ML-r2SCAN+rVV10 predicts that the CrSe₂ bilayer (remark: this method failed a lab check) has a separation work of 0.44 J m⁻².
ML-r2SCAN+rVV10 with HSE06 band edges predicts that monolayer ZrNCl on Co(0001) (remark: this method failed a lab check) has a Schottky barrier to the conduction band of 0.2 eV.
ML-r2SCAN with HSE06's shift gives amorphous Ir47Ta44Al9 oxide (remark: a learned potential made the glass; this method failed a lab check) an estimated E_Tauc of 4.1 eV.
ML-HSE06 gives trigonal Tl₂Ca₃Cl₈ (#162) a high-frequency relative permittivity of 2.8.
ML-r2SCAN+rVV10 with HSE06 band edges predicts that hexagonal Re(0001) on top of B1 CdO(100) (remark: this method failed a lab check) has a Schottky barrier to the conduction band of -1.1 eV.
ML-r2SCAN with HSE06 band edges gives Ti5Ge3 on c-BN(001) (remark: this method failed a lab check) a Schottky barrier to the conduction band of 3.2 eV.
ML-r2SCAN with HSE06's shift gives amorphous Si52Ge29B19 oxide (remark: a learned potential made the glass; this method failed a lab check) an estimated E_Tauc of 6.1 eV.
ML-r2SCAN+rVV10 with HSE06 band edges predicts that an orthorhombic perovskite YScO₃(001)/orthorhombic Mg₂SiO₄(010) junction has a ΔEv (film relative to the substrate) of 1.2 eV.